amorphous germanium-tellurium (34 at.% Ge and 66 at.% Te) was studied in ML-r2SCAN+rVV10 (remark: a learned potential made the glass), where its modulus of elasticity equals 23 GPa.

Within ML-r2SCAN+rVV10, amorphous Sc-doped P2O5 (24 cation % Sc) (remark: a learned potential made the glass) is found to have a modulus of elasticity of 58 GPa.

amorphous indium-arsenic-selenium (4 at.% In, 45 at.% As and 51 at.% Se) was studied in ML-r2SCAN+rVV10 (remark: a learned potential made the glass), where its modulus of elasticity equals 18 GPa.

Within ML-r2SCAN+rVV10, amorphous Zn-doped Ta2O5 (15 cation % Zn) (remark: a learned potential made the glass) is found to have a modulus of elasticity of 93 GPa.

amorphous germanium-tellurium-selenium (34 at.% Ge, 43 at.% Te and 23 at.% Se) was studied in ML-r2SCAN+rVV10 (remark: a learned potential made the glass), where its modulus of elasticity equals 21 GPa.

Within ML-r2SCAN+rVV10, amorphous Si46Se46Na8 oxide (remark: a learned potential made the glass) is found to have a modulus of elasticity of 45 GPa.

Within ML-DFT-r2SCAN, amorphous Fe80B17C3 (remark: a learned potential made the glass; the modulus is about 15% above a fully relaxed glass's) is found to have a modulus of elasticity of 173 GPa.

Within ML-r2SCAN+rVV10, a-K-Ge-O (cation ratio K:Ge = 73:27) (remark: a learned potential made the glass) is found to have a modulus of elasticity of 32 GPa.